Rough figures, taken from calculations and perturbed at random

crystal & space group & case & theory & transition level above valence band (-2/-3) [eV] \\
\hline
monoclinic HfO$_2$ & P2$_1$/c, no. 14 & $\mathrm{Ti_{Hf}}$-$\mathrm{H_{i}}$ & approximate HSE06 & 5.39 \\